Estimates from a network trained on simulations for known or invented materials:

Compound & Functional & Remark & Hole barrier [eV] \\
\hline
cubic YMg (110) contact on cubic BAs (110) & ML-r2SCAN+rVV10 with HSE06 band edges & this method failed a lab check & 0.50 \\
monoclinic Ta$_{2}$Te$_{3}$ (20-1) contact on tetragonal PbTiO$_{3}$ (210) & ML-r2SCAN+rVV10 with HSE06 band edges & this method failed a lab check & 0.88 \\